Output of a DFT surrogate for materials that may not exist

compound  space group  case  functional  remark  result
amorphous W70Ti23Ba7 oxide  -  -  ML-r2SCAN with HSE06's shift  a learned potential made the glass; this method failed a lab check  predicted optical band gap (Tauc) 4.08 eV
trigonal Hf₃Tl₂C₂  P3̄m1  -  ML-r²SCAN  -  heat of formation -0.67 eV per atom
monoclinic ZnC₂O₄  P2₁/c  nitrogen substitutional on oxygen (N_O)  ML-HSE06  further charges may be stable  trap level E_t − E_v (0/−) 1.93 eV
a-Si₀.₉₆Mg₀.₀₄O₁.₃₅₄N₀.₄₀₄  -  -  ML-r²SCAN  a learned potential made the glass  energy of formation (E_form) -2.39 eV per atom